Machine-learning estimates, not calculations

Interstitial cobalt (Coᵢ) diffusion in SiC (space group F-43m) (3C, doubly positive) was studied in estimated hybrid DFT (HSE06), where its migration barrier equals 2.5 eV.

Within ML-estimated hybrid DFT (HSE06), a tantalum dopant on a hafnium site paired with a barium dopant on a hafnium site in zircon-type HfSiO₄ (remark: shallow levels aren't counted) is found to have a (-/2-) thermodynamic transition level above the valence band edge of 5.51 eV.

Within estimated hybrid DFT (HSE06), Mo on In's site next to Zr on In's site in zinc-blende InP (space group F-43m) is found to have a binding energy ((Mo_In–Zr_In)••• formed from Mo_In•• + Zr_In•, > 0 is attractive) of -0.52 eV.

Within ML-predicted DFT (r2SCAN), migration of the Ca_Sc–V_Sc pair in Sc₂O₃ (space group Ia-3) (bixbyite, net charge -4) is found to have a migration barrier of 2.57 eV.